Rough figures, taken from calculations and perturbed at random.

[approximate r2SCAN with HSE06 band edges] The Schottky barrier to the conduction band for the nickel disilicide/gallium antimonide (001) metal-semiconductor junction (remark: this method failed a lab check: a barrier's change between two contacts on one III–V crystal; this method failed a lab check: a barrier's change between two nitrides or other such compounds on Si or Ge) is 0.2 eV.
Based on approximate HSE06, the charge-state transition level (0/−1) referenced to the VBM for the yttrium–yttrium complex (Y(Hf)–Y(Hf)) in hafnium(IV) silicate (I41/amd) is estimated at 0.75 eV.
If approximate r2SCAN is used for substitutional Zn on the Ge site at the GaAs/Ge(110) interface (impurity sheet density 1.46×10¹⁴ cm⁻²), the resulting energy difference ΔE (substitutional site in the 2nd Ge atomic plane minus main interfacial site) is about 0.2 eV.
In the approximate HSE06+SOC description of a substitutional arsenic impurity at the a-Ti0.50(Si,Ge)0.50-on-Si0.5Ge0.5 contact (sample 1, atomic plane 3, Si site 1, first shell of 2 Ge and 2 Si), the electron Schottky barrier shift ΔφBn is about -0.8 eV.
Q: What is the approximate LDA (VASP, on a learned potential's structure, mesh ang: 45) segregation energy per point defect for a Σ = 19 (116) CSL boundary in Mo (model 2) missing both its loosely packed atom and its tightly packed atom? A: -2.68 eV.
The value we adopt for the approximate r2SCAN+rVV10 with HSE06 band edges CBM of MoSi2N4 relative to PtTe2 of the 2D heterostructure MoSi2N4/platinum ditelluride is about 0.4 eV.
Note on Bi on Si's site next to In on Si's site in diamond cubic Si (Fd-3m): lowest obtained energy ΔE_min at 4.52 Å defect spacing and charge 0, measured from the closest-pair configuration with approximate r2SCAN is 0.18 eV.
If you need the lowest obtained energy ΔE_min at 4.61 Å defect spacing and charge -4, measured from the closest-pair configuration for a zinc divacancy (v(Zn)–v(Zn)) in indium gallium zinc oxide (P2/m, alloy in an ordered configuration) (remark: v_Zn–v_Zn(-4) may not be converged; v_Zn–v_Zn can rearrange into a lower defect), approximate r2SCAN gives 0.02 eV.
Applied to ZrRh3 on AlN(000-1) (remark: this method failed its lab check), approximate r2SCAN with HSE06 band edges gives the Schottky barrier to the conduction band as about 1.95 eV.
The entry for P_Si in the film at the a-Ti0.50Si0.50/Si interface (sample 8, site 13, neighbors: 6 Ti, 1 Si) records the approximate r2SCAN (VASP, relaxed) electron Schottky barrier shift ΔφBn as -0.02 eV.
Note on the vacancy–silicon complex (v(Ge)–Si(Ge)) in argutite (germanium(IV) oxide) (remark: Si_Ge–v_Ge can rearrange into a lower defect; v_Ge can rearrange into a lower defect): Eb (Si(Ge)^{×} + v(Ge)′′′ -> (Si(Ge)-v(Ge))′′′, positive means attraction) with approximate r2SCAN is -0.1 eV.
Modelling the vacancy–silicon complex (v(O)–Si(In)) in cubic diindium trioxide with approximate r2SCAN, one finds that the lowest obtained energy ΔE_min at 3.83 Å defect spacing and charge +3, measured from the closest-pair configuration is 1.3 eV.
Note that the approximate HSE06 (0 0 1) in-plane migration barrier for diffusion of interstitial hydrogen in bulk 2H-tungsten(IV) sulfide (P63/mmc, -1 charge state) (remark: r2SCAN's barrier changed by -0.10 eV from the smaller supercell to the larger, so it may not be converged in the cell's size) is 0.33 eV.
For the charge-state transition level (−2/−3) under the CBM of the lanthanum–carbon complex (La(Hf)–C(O)) in baddeleyite-type hafnium(IV) oxide, approximate HSE06 yields about 1.5 eV.
For the grain-boundary segregation free energy ΔG_seg for cobalt containing dissolved copper at 650 kelvin, the approximate r2SCAN value is about -0.32 eV.
